Estimates for ideal, clean interfaces

compound	functional	remark	work of separation W_sep [J/m^2]
Pd(001) on BiOCl(001) (matlockite structure)	surrogate r²SCAN+rVV10	this method failed a lab check: a work of adhesion's change between two substrates	0.69
Sb(0001)/cubic perovskite-type SrMoO3(110)	surrogate r²SCAN+rVV10	this method has passed no lab check, and failed one on pairs that react	0.55
P4/nmm BaHfN2(001) on R-3 NaBiO3(0001)	surrogate r²SCAN+rVV10	-	1.3
film of P4/nmm CuMnAs(001) on Cmcm Hf3AlN(001)	surrogate r²SCAN+rVV10	-	3.39
film of P-3m1 Sc2C(0001) on Fm-3m Co2MnSi(111)	surrogate r²SCAN+rVV10	-	3.57
film of Fm-3m Al(111) on P63/mmc Mg(10-11)	surrogate r²SCAN+rVV10	-	1.51
Fm-3m Ag(111) on Fm-3m Yb(111)	surrogate r²SCAN+rVV10	-	2.16
Sr(111)/orthorhombic perovskite-type NaTaO3(001)	surrogate r²SCAN+rVV10	this method failed a lab check: a work of adhesion's change between two substrates	1.12
I4/mmm Pa(101) on I4/mmm Gd2BiO2(103)	surrogate r²SCAN+rVV10	-	3.16
Pm-3m YAg(111) on R-3m Sb(0001)	surrogate r²SCAN+rVV10	-	2.01
film of I4/mcm Nb5Si3(100) on Pm-3m Ni3Si(110)	surrogate r²SCAN+rVV10	-	5.08
film of Im-3m Ta(110) on I41/amd HfSiO4(101)	surrogate r²SCAN+rVV10	this method failed a lab check: work of separation	2.04